Estimated by a model fitted to DFT

Calculations on a defect pair of lithium in an interstitial position and a hafnium antisite on the oxygen site in monoclinic HfO2 with estimated DFT-HSE06 yield a binding energy (positive if they attract) (Hf_O(+6) + Li_i(+1) → Hf_O–Li_i(+7)) of -0.83 eV.